Surrogate-model predictions

When Rh(110) on a Mo2C(010) substrate is calculated with surrogate r2SCAN+rVV10, the ideal work of separation (W_sep) is 4.95 J m⁻².
We ran surrogate r2SCAN+rVV10 on cubic TaN(100) on an Y5Ge3(10-10) substrate and found that its ideal work of separation (W_sep) is 2.3 J m⁻².
We ran surrogate r2SCAN+rVV10 on PtSn(10-10) on a CaS(100) substrate (remark: this method failed a lab check: work of separation) and found that its ideal work of separation (W_sep) is 0.77 J m⁻².
When MgAu(110) on a TmOI(001) substrate is calculated with surrogate r2SCAN+rVV10 (remark: this method failed a lab check: work of separation), the ideal work of separation (W_sep) is 0.49 J m⁻².
We ran surrogate r2SCAN+rVV10 on Os(10-10) on a Ca2Si(001) substrate (remark: this method failed a lab check: work of separation) and found that its ideal work of separation (W_sep) is 3 J m⁻².
We ran surrogate r2SCAN+rVV10 on Y(0001) on GaN(10−10) (wurtzite structure) (remark: this method failed its lab check) and found that its separation work is 2.92 J m⁻².
We ran surrogate r2SCAN+rVV10 on Fm-3m Au(110) on Cmcm BaPd(010) and found that its ideal work of separation (W_sep) is 1.91 J m⁻².
When Dy(0001) on a GaSe(0001) [P6_3/mmc] substrate is calculated with surrogate r2SCAN+rVV10 (remark: this method failed a lab check: work of separation), the ideal work of separation (W_sep) is 1.55 J m⁻².
When Ag(111) on a Ba3SiO5(110) substrate is calculated with surrogate r2SCAN+rVV10 (remark: this method failed a lab check: work of separation), the ideal work of separation (W_sep) is 0.81 J m⁻².
When Fd-3m C(110) on P4/mbm RbAlF4(001) is calculated with surrogate r2SCAN+rVV10, the ideal work of separation (W_sep) is 0.25 J m⁻².
When Im-3m Cs(100) on R-3m RbNdS2(10-14) is calculated with surrogate r2SCAN+rVV10 (remark: this method failed a lab check: work of separation), the ideal work of separation (W_sep) is 0.29 J m⁻².
We ran surrogate r2SCAN+rVV10 on Ti3AlC(100) on a ScPd3(100) substrate and found that its ideal work of separation (W_sep) is 4.75 J m⁻².
We ran surrogate r2SCAN+rVV10 on Cmcm CaAg(010) on P63/mmc SrIn2P2(10-10) (remark: this method failed a lab check: work of separation) and found that its ideal work of separation (W_sep) is 0.97 J m⁻².
We ran surrogate r2SCAN+rVV10 on MgPd(110) on a CuTe(001) substrate and found that its ideal work of separation (W_sep) is 0.98 J m⁻².
We ran surrogate r2SCAN+rVV10 on tetragonal MoO2(001) on a Rb2TeCl6(100) substrate (remark: this method failed a lab check: work of separation) and found that its ideal work of separation (W_sep) is 0.51 J m⁻².
We ran surrogate r2SCAN+rVV10 on Sr2SnS4(010) on a BeSe(110) substrate and found that its ideal work of separation (W_sep) is 0.52 J m⁻².
We ran surrogate r2SCAN+rVV10 on Ta3S2(010) on a VRh3(100) substrate and found that its ideal work of separation (W_sep) is 2.02 J m⁻².
We ran surrogate r2SCAN+rVV10 on P63/mmc NbSe2(0001) on Fm-3m Pb(111) and found that its ideal work of separation (W_sep) is 0.9 J m⁻².
When a film of TiN(001) on MgWO4(010) (wolframite structure) is calculated with surrogate r2SCAN+rVV10 (remark: this method failed a lab check: a work of adhesion's change between two substrates), the separation work is 0.75 J m⁻².
We ran surrogate r2SCAN+rVV10 on TbMg(110) on a trigonal Si3N4(10-10) substrate (remark: this method failed a lab check: work of separation) and found that its ideal work of separation (W_sep) is 3.17 J m⁻².
We ran surrogate r2SCAN+rVV10 on Fm-3m Co2MnGa(110) on P-4m2 HgCdTe2(100) [zincblende (110)] (remark: this method failed a lab check: work of separation) and found that its ideal work of separation (W_sep) is 1.48 J m⁻².
When ZnTiO3(0001) on a MgTiO3(0001) substrate is calculated with surrogate r2SCAN+rVV10, the ideal work of separation (W_sep) is 2.59 J m⁻².
We ran surrogate r2SCAN+rVV10 on tetragonal YSi2(001) on a Mg3Sb2(0001) substrate (remark: this method failed a lab check: work of separation) and found that its ideal work of separation (W_sep) is 0.99 J m⁻².
We ran surrogate r2SCAN+rVV10 on LaRh(010) on a Ba2ZnN2(001) substrate (remark: this method failed a lab check: work of separation) and found that its ideal work of separation (W_sep) is 1.87 J m⁻².